| formula | symmetry | functional | result |
|---|---|---|---|
| intermetallic Zr₂RuSn₂ | #12 | ML-r²SCAN | cell volume per atom 21.3 Å³ per atom |
| fcc rhodium(111) grown on orthorhombic barium metaplumbate (110) | - | ML-r2SCAN+rVV10 | interface dipole potential step ΔV -0.15 eV |
| AgIrCl2N4 | C2/m | ML-r²SCAN | cohesive energy 3.93 eV/atom |
| intermetallic La₄PdCu₅ | #123 | ML-r²SCAN | transverse sound velocity 1.54 km/s |